Estimates for ideal, clean interfaces

Pm-3m thallium bromide (110) on top of P-4m2 HgCdTe2 (112) [zincblende (110)] by ML-predicted r2SCAN+rVV10 → work of separation 0.33 J/m²
Pm-3n niobium-germanium (111) on top of Pm-3m TmTl (100) by ML-predicted r2SCAN+rVV10 → work of separation 3.07 J/m²
R-3m diyttrium carbide (0001) on top of Fm-3m platinum (111) by ML-predicted r2SCAN+rVV10 → work of separation 4.7 J/m²
V(110) on Ga2O3(100) (β-gallia structure) by ML-predicted r2SCAN+rVV10 (remark: this method failed a lab check: a work of adhesion's change between two substrates) → work of separation 2.46 J/m²
Pm-3m HfRu (100) on top of P4/mmm BaNb7O9 (001) by ML-predicted r2SCAN+rVV10 → work of separation 2.47 J/m²
P6/mmm LaZn5 (0001) on top of R-3m RbLuSe2 (10-14) by ML-predicted r2SCAN+rVV10 (remark: this method failed a lab check: work of separation) → work of separation 0.85 J/m²
Fm-3m silver (111) on top of R-3 manganese titanate (10-14) by ML-predicted r2SCAN+rVV10 (remark: this method failed a lab check: work of separation) → work of separation 0.82 J/m²
P6/mmm tantalum diboride (10-11) on top of P212121 barium metasilicate (001) by ML-predicted r2SCAN+rVV10 (remark: this method failed a lab check: work of separation) → work of separation 0.74 J/m²